Throughout this document, values are a machine-learned model's estimates of what the named functional would produce, not calculations or measurements. Some random noise has been added.

Within ML-DFT-r2SCAN, the minimum segregation energy (interface minus semiconductor interior, at the most favourable site) for the In-on-Si substitution at an interface site in the dinickel silicide/SiGe (110) stack (remark: an idealized interface) comes to -0.58 eV.
This section concerns S at a site normally held by Si where magnesium meets SiGe (001) (remark: an idealized interface), whose best-site segregation energy (interface minus semiconductor interior) in ML-DFT-r2SCAN is about -4.6 eV.
ML-DFT-r2SCAN puts the interfacial work of separation (both surfaces relaxed, impurity retained by the one that binds it more strongly) for rhodium (001) on fluorite-structured calcium fluoride (111) with C impurities at 5.9e14 cm⁻² between them (remark: not checked against measurements) at 0.1 J/m2.
Going by ML-DFT-HSE06, the binding energy of the complex (neutral pair from neutral constituents, > 0 is attractive) for a chromium interstitial defect adjacent to substitutional indium on the silicon site in 4H-SiC (P6₃mc) should be 2.68 eV.
With ML-r²SCAN+rVV10, the work of adhesion (energy per area to part the interface into relaxed surfaces, leaving the impurity where the energy is lower) for TaN-terminated ε-Fe2N-structured ditantalum nitride (112̄1) covered first with a sheet density of 4.9e14 N atoms per cm² and then with thallium (0001) (remark: this method has passed no lab check, and failed one on pairs that react) is 0.48 J/m2.
Q: What is the ML-DFT-r2SCAN segregation energy per atom (most stable interface position minus a position inside the semiconductor) for an interstitial N atom at the plane of contact between iridium oxide (rutile type) and silicon (110) (remark: an idealized interface)? A: -2.0 eV.
Property: binding energy of the complex (energy cost of separating the pair) for neutral pair from neutral constituents; system: the complex formed by a Mn interstitial defect and a vanadium interstitial defect in zinc-blende AlAs; ML-DFT-HSE06 value: about 2.4 eV.
As for Si-I containing the Zn_i defect attached to the vacancy-dopant cluster Te3V, the interstitial binding energy (relative to the existing neutral cluster and a distant neutral interstitial, positive if bound) with ML-DFT-HSE06 comes out at about 2.38 eV.
